Bi(0001) on Li3PO4(010)
functional: ML-r2SCAN+rVV10 with HSE06 band edges
n-type Schottky barrier height: 4.8 eV

Ir(001) on ZnWO4(010)
functional: ML-r2SCAN+rVV10 with HSE06 band edges
n-type Schottky barrier height: 0.9 eV